InxGa1−xN (x = 0.1875)/Mg0.125Cd0.1875Zn0.6875O interface on ZnO(0001) by ML-HSE06+SOC (remark: this method failed a lab check) → valence band offset (In0.1875Ga0.8125N relative to Mg0.125Cd0.1875Zn0.6875O) 0.13 eV
film of Mg3Cd on a-SiO2 by ML-DFT-r2SCAN (remark: a learned potential made the glass; this method failed a lab check) → EWF 3.41 eV
Ca2Au2Bi (space group P4/mmm, No. 123) by ML-DFT-HSE06 → predicted band-gap energy 0.00 eV
LaYCu10 (010) (space group Pmmm, No. 47) by ML-DFT-r2SCAN → E_surf 1.34 J/m²
Ca2CuTeO6 (space group P2_1/c, No. 14) by ML-DFT-r2SCAN → mh 3.8 m0
Hf2ZnC (space group P63/mmc), (20-21) surface by ML-DFT-r2SCAN → vacuum work function 3.57 eV
Al2SnC (10-10) (space group P6_3/mmc, No. 194) by ML-DFT-r2SCAN → E_surf 1.06 J/m²
Sr3Si4C6 (space group P-1, No. 2) by ML-DFT-r2SCAN → E_f -0.25 eV per atom
SrSi6Te13Se2 (space group Pmmn, No. 59), I incorporated on the Te sublattice by ML-r²SCAN+rVV10 with HSE06 band edges (remark: further charges may be stable) → transition level ε(0/+1) measured from the VBM 0.95 eV
Mn3FeGe4 (space group Pmmm, No. 47) by ML-DFT-r2SCAN → predicted band-gap energy 0.00 eV
La3Sc4In10Ag2Sn (space group Pmm2, No. 25) by ML-DFT-r2SCAN → E_f -0.53 eV per atom
MoMnNi14 (space group P4/mmm) by ML-DFT-r2SCAN → E_f -0.02 eV per atom
ZrTi7W2N10 (space group P3, No. 143) by ML-DFT-r2SCAN → bulk modulus B0 299 GPa
Ni3(AlO3)2 (011) (space group Pnnm, No. 58) by ML-RPBE → chlorine adsorption energy calculated with the RPBE functional -0.17 eV
ScTaFe4 (10-12) (space group P-6m2, No. 187) by ML-DFT-r2SCAN → E_surf 2.55 J/m²
Sc4Ni7In2 (100) (space group Pbam, No. 55) by ML-DFT-r2SCAN → E_surf 1.61 J/m²
Ag(110)/1L HfS2 by ML-r²SCAN+rVV10 → energy per unit area to separate the interface into unrelaxed slabs 0.82 J/m²
Ag6WO6 (space group R-3, No. 148) by ML-DFT-HSE06 → E_f -0.70 eV per atom
Sr6ZnCo2 (space group Immm, No. 71) by ML-DFT-r2SCAN → plasma frequency 1.60 eV
CuC2N3 (space group Cmcm, No. 63), Zn incorporated on the Cu sublattice by ML-DFT-HSE06 (remark: further charges may be stable) → acceptor ionization energy (-1/0) 3.03 eV
NiAl(110)/SiO2(110) (rutile type) interface by ML-r²SCAN+rVV10 with HSE06 band edges → electron barrier height 3.43 eV
Mn2Cu2PRh2Au (space group R3, No. 146) by ML-DFT-r2SCAN → plasma frequency 3.24 eV
YCu2Sb2 (151) (space group Cmcm, No. 63) by ML-r²SCAN+D4 → vacuum work function 4.22 eV
LiYMo6Se8 (space group P1, No. 1), Se self-interstitial by ML-r²SCAN+rVV10 with HSE06 band edges (remark: further charges may be stable) → acceptor ionization energy (-1/0) 1.17 eV